## SnTe2 (I-42d)
ML-r2SCAN+rVV10 results
hole eff. mass: 0.5 m0

## triclinic NaCaLaF6 (P1)
ML-r2SCAN meta-GGA results
hole eff. mass: 7 m0

## AgZn3InSe5 (P1)
ML-r2SCAN meta-GGA results
hole eff. mass: 0.8 m0

## LiUAgHg2Se3S3 (P-1)
ML-r2SCAN+rVV10 results
hole eff. mass: 1.6 m0